Surrogate-model predictions

Q: What does surrogate r²SCAN+rVV10 give for Fm-3m ZrB12(100) on I41/a AgTcO4(001) (remark: this method failed a lab check: work of separation)?
A: The work of separation is 2.3 J/m².